{"formula": "I4/mcm RbN3(112)/I-42d ZnSnP2(110) interface", "xc": "ML-r²SCAN+rVV10 with HSE06 band edges", "valence-band offset (RbN3 minus ZnSnP2) [eV]": -2.3}
{"formula": "β-Ga2O3/β-Al0.75In0.5Ga0.75O3 on β-Al0.75Ga1.25O3(010)", "xc": "an ML model of a dielectric-dependent hybrid + spin-orbit coupling", "remark": "this method failed a lab check", "valence-band offset (β-Ga2O3 minus β-Al0.75In0.5Ga0.75O3) [eV]": -0.1}
{"formula": "GaSe2", "sg": "P1", "case": "N dopant on a Se site", "xc": "ML-r²SCAN+rVV10 with HSE06 band edges", "remark": "further charges may be stable", "(0/-) level relative to the valence band maximum [eV]": 0.5}
{"formula": "Ca2YTaN4", "sg": "P2/m", "case": "S dopant on a N site, in the growth that favours it most", "xc": "ML-r²SCAN with HSE06 band edges", "remark": "further charges may be stable", "E_form (EF at midgap) [eV]": 1.0}
{"formula": "(0 0 1) ScMnAl surface", "sg": "P4/nmm", "xc": "ML-r²SCAN+rVV10", "workfunction [eV]": 3.3}
{"formula": "Ba16Zr3Ti12MoO48", "sg": "Cm", "case": "Ti-on-Mo antisite defect", "xc": "ML-DD-RSH-CAM", "remark": "further charges may be stable", "(0/-) level relative to the valence band maximum [eV]": 2.0}
{"formula": "SrCaYAg6", "sg": "Cmcm", "xc": "ML-r2SCAN", "formation enthalpy [eV per atom]": -0.2}
{"formula": "Na15Sb3W3Se8S16", "sg": "I-4m2", "xc": "ML-r²SCAN+rVV10", "remark": "without LO-TO splitting", "highest optical phonon frequency at Γ [cm⁻¹]": 452}
{"formula": "Hg0.0625Zn0.5Cd0.4375Se/Al0.3125Ga0.6875As on AlAs(001)", "xc": "ML-HSE06 + spin-orbit coupling", "remark": "this method failed a lab check", "conduction-band offset (Al0.3125Ga0.6875As minus Hg0.0625Zn0.5Cd0.4375Se) [eV]": 0.7}
{"formula": "GeTe3O8", "sg": "P3221", "case": "at 300 K", "xc": "ML-r²SCAN+rVV10", "isotopically pure lattice thermal conductivity [W/(m K)]": 1.9}
{"formula": "(0001) Ba2Y7TaO16 surface", "sg": "P63/mcm", "xc": "ML-r2SCAN", "ionization energy [eV]": 4.3}
{"formula": "InP/Ga0.8125Al0.1875As heterojunction, strained to GaAs (001)", "xc": "ML-HSE06 + spin-orbit coupling", "remark": "this method failed a lab check", "conduction-band offset (Al0.1875Ga0.8125As minus InP) [eV]": 0.3}
{"formula": "monolayer MoSSe (Se side down) on Ni(111)", "xc": "ML-r²SCAN+rVV10 with HSE06 band edges", "remark": "this method failed a lab check", "n-type Schottky barrier [eV]": 0.9}
{"formula": "Fe12Ge5", "sg": "R32", "case": "(10-17) surface", "xc": "ML-r²SCAN+rVV10", "surface formation energy [J/m2]": 1.9}
{"formula": "NaLi5Mo2Te3Al4", "sg": "P312", "xc": "ML-r²SCAN+rVV10", "modulus of rigidity (G) [GPa]": 27}
{"formula": "YRh5 in contact with InP(100)", "xc": "ML-r²SCAN with HSE06 band edges", "remark": "this method failed a lab check", "n-type Schottky barrier [eV]": 0.3}